Estimated by a model fitted to DFT

## monoclinic HfO2 (P21/c), extra, interstitial copper atom next to a N_i interstitial
ML-estimated HSE06 results
remark: shallow levels aren't counted
(+5/+4) level measured from the valence band maximum: 0.53 eV

## 4H-SiC, S on C's site next to S on Si's site
estimated HSE06 results
remark: shallow levels aren't counted
transition level above valence band (+2/+1): 2.31 eV

## wurtzite AlN, Mn on Al's site next to interstitial Li
surrogate HSE06 results
remark: shallow levels aren't counted
+3/+2 level relative to the VBM: 0 eV

## α-quartz GeO2 (P3121), nearest-neighbour pair of the Te-on-O substitution and the Sc-on-Ge substitution
estimated HSE06 results
remark: shallow levels aren't counted
transition level for +3/+1 relative to the VBM: 1.56 eV

## α-GaN, nearest-neighbour pair of Sn occupying one Ga site and an interstitial Co atom
ML-HSE06 results
remark: shallow levels aren't counted
transition level above valence band (+1/0): 3.07 eV

## baddeleyite (ZrO2), first-neighbour pair formed by one Mg atom in place of a host Zr atom and O at an interstitial site
surrogate HSE06 results
remark: shallow levels aren't counted
-2/-4 level, VBM-referenced: 2.93 eV

## α-Al2O3, single Mo atom replacing Al next to Ti at a site normally held by Al
surrogate HSE06 results
remark: shallow levels aren't counted
transition level above valence band (-2/-3): 7.92 eV

## hexagonal La2O3, empty O lattice site in the first coordination shell of S on the O sublattice
estimated HSE06 results
remark: shallow levels aren't counted
+8/+6 level, VBM-referenced: 0.83 eV

## silicon, first-neighbour pair formed by the Ge-on-Si substitution and a single Mn interstitial
ML-HSE06 results
remark: shallow levels aren't counted
thermodynamic +1/0 level above the valence band: 1 eV